Throughout this document, values are a machine-learned model's estimates of what the named functional would produce, not calculations or measurements. Some random noise has been added.

Property: segregation energy (best interface site versus semiconductor bulk, negative values favour pile-up); system: the NbO/Ge(111) interface with the vanadium interstitial (remark: an idealized interface); ML-estimated r2SCAN value: -4.0 eV.
The ML-estimated HSE06 pair binding energy (neutral charge states, negative if unbound) for a defect pair in HfZrO4 (Pc) with the O vacancy next to Mn occupying one Zr site is 3.77 eV.
If ML-estimated r2SCAN is used for the C-on-Si substitution at the buried interface of Er2Pt (relaxed from COD 1524412)-covered Si(001) (remark: an idealized interface), the resulting interface segregation energy is about -1.0 eV.
For the Bi(0001)/W-ended tungsten carbide-type WC(0001) interface after the addition of 1.14 ML of N (remark: this method has passed no lab check, and failed one on pairs that react), the work of separation (relaxed, with the impurity staying on whichever surface gives the lower energy) at the ML-estimated r2SCAN+rVV10 level of theory is 0.8 J/m².
For the neutral-state binding energy of an extra Cu atom between lattice sites and the Si_N substitutional defect side by side in GaN, ML-estimated HSE06 yields about 3.2 eV.
Next is the La/Si(110) interface with S at an interstitial site (remark: an idealized interface), where ML-estimated r2SCAN puts the interfacial dopant segregation energy at -4.8 eV.
Within the ML-estimated r2SCAN+rVV10 approximation, the relaxed adhesion energy (work per area to split the interface, minimized over which surface keeps the impurity) for Mo2N(001) (anti-anatase structure) coated with CuPd(110), with 9.7e14 F atoms per square centimetre at the boundary (remark: this method has passed no lab check, and failed one on pairs that react) takes the value about 1.0 J/m².
The predicted separation energy per unit area (after relaxation, impurity kept on the side that minimizes the energy) for Hf-ended HfB2(0001) (aluminium diboride structure) coated with Hf(0001), with 3.4 O atoms per square nanometre at the boundary (remark: not checked against measurements), using ML-estimated r2SCAN, is 3.4 J/m².
We consider Cr on the Si sublattice with one Nb atom in place of a host Ge atom as its nearest neighbour in SiGe, ordered as zinc blende (the real alloy is random), for which the ML-estimated HSE06 pairing energy (isolated neutral defects minus neutral pair, positive if bound) is about 2.4 eV.
This section concerns the centre in TiO2 (P42/mnm) resulting from the capture of the Co_i defect by the O vacancy, whose neutral complex binding energy in ML-estimated HSE06 is 0.35 eV.
If ML-estimated HSE06 is used for the first-neighbour pair formed by Fe on the Ge sublattice and the Al-on-Ge substitution in SiGe (F-43m), the resulting pair stabilization energy (energy saved by combining two neutral defects into a neutral complex) is 0.38 eV.
For Mo at an interstitial site at the interface between V3Rh and Ge(111) (remark: an idealized interface), the ML-estimated r2SCAN interface segregation energy is about -3.6 eV.
The ML-estimated HSE06 value of the binding energy (drop in energy from two distant neutral defects to one neutral pair) for the first-neighbour pair formed by a single Sb atom replacing Ge and W occupying one Ge site in Ge (Fd-3m) is 0.94 eV.
The ML-estimated HSE06 prediction for the defect-defect binding energy of anatase TiO2 with a single Sc interstitial sitting right next to Sc substituting for Ti (remark: all defects neutral) is 3.5 eV.
At the ML-estimated r2SCAN+rVV10 level, the relaxed interfacial work of separation for MgB2(10-11) (aluminium diboride structure) coated with Al(001), with 5.9e14 N atoms per square centimetre at the boundary (remark: this method has passed no lab check, and failed one on pairs that react) is 2.37 J/m².
